compound  space group  method  ħω_p [eV]
monoclinic IrO(PO4)  #15  ML-DFT-r2SCAN  2.24
orthorhombic Ta5Fe4Ge3Rh3  #47  ML-DFT-r2SCAN  2.28
cubic scandium platinum oxide (Sc5Pt2O6)  #205  ML-DFT-r2SCAN  2.17
orthorhombic scandium magnesium palladium silicide (Sc2MgPd4Si4)  #71  ML-DFT-r2SCAN  3.24